Machine-learning estimates, not calculations

HfZrO4 (space group Pc), P on the O sublattice as a nearest neighbour of substitutional Sr on the Hf site, an ordered alloy
functional: surrogate HSE06
binding energy with the Fermi level at the host's own trapped hole's level: 0.82 eV